Rough figures, taken from calculations and perturbed at random.

[approximate r2SCAN+rVV10 with HSE06 band edges] The conduction offset (film less substrate) for the NdOCl(001) (P4/nmm)/BiOF(001) (P4/nmm) interface (remark: 4f levels left out) is 2.2 eV.
With approximate r2SCAN+rVV10 with HSE06 band edges, the electron barrier from the lower sheet into the upper for a WSeS/PtTe2 heterobilayer is 0.1 eV.
Using approximate HSE06, we find that the transition level below conduction band (+3/+2) for the Ga-W pair (Ga_{Zn}–W_{In}) in monoclinic IGZO (P2/m, #10, ordered alloy phase) is 1.1 eV.
The value we adopt for the approximate HSE06 binding energy (positive if they attract) (between neutral defects) of B on Si's site next to Se on Si's site in diamond cubic Si (Fd-3m) is 1.20 eV.
Approximate r²SCAN predicts the energy relative to the main interface site (in place of Ga, in the eighth atomic layer of GaAs) for interfacial Mn occupying Al or Ga lattice sites in the AlAs/GaAs(001) heterostructure (impurity sheet density 1.56×10¹⁴ cm⁻²) to be -0.02 eV.
The predicted work of separation for a WC(10-11) (P-6m2)/La2GeI2(0001) (R-3m) junction (remark: this method failed a lab check: work of separation), using approximate r2SCAN+rVV10, is about 0.64 J/m².
Checked the approximate PBE0 binding energy (positive if they attract) (W_Hf(-3) + v_Hf(-4) → W_Hf–v_Hf(-7)) for W on Hf's site next to a vacancy of Hf in HfZrO4 (Pc, an ordered alloy) (remark: some electrons of W_Hf–v_Hf(-7) may be the host's own; W_Hf–v_Hf(-7) may not be converged; W_Hf–v_Hf can rearrange into a lower defect; some electrons of W_Hf(-3) may be the host's own; v_Hf can rearrange into a lower defect; a level of W_Hf–v_Hf may be missing) and got -0.75 eV.
Question: For Ga migration by the vacancy mechanism in Cu (Fm-3m, fcc, on Cu's site, paired with a vacancy of Cu), what is the solute-vacancy binding energy (positive if they attract) in approximate r²SCAN? Answer: 0.14 eV.
[approximate HSE06] The migration barrier (within the (0 0 1) plane) for interstitial N (N_{i}) diffusion in bulk 2H-tungsten disulfide (P6_3/mmc, #194, singly negative) is 2.72 eV.
[approximate r2SCAN+rVV10 with HSE06 band edges] The conduction offset (film less substrate) for P21 Te2O5(100) on P63/mmc BN(0001) is about -4.5 eV.
Approximate r²SCAN predicts the partition energy (inside Ge less inside Si) for Se replacing Ge or Si at the interface between Ge and the Si(001) substrate (impurity sheet density 1.69×10¹⁴ cm⁻²) to be about 0.1 eV.
For a system consisting of the La-La pair (La_{Zr}–La_{Zr}) in monoclinic ordered Hf0.5Zr0.5O2 (Pc, #7, ordered alloy phase), the approximate HSE06 metastable transition level below conduction band (-1/-2) is about 4.87 eV.
For a system consisting of P on Si's site next to interstitial F in 4H-SiC (P63mc), the approximate HSE06 binding energy (positive if they attract) (between neutral defects) is about 3.71 eV.
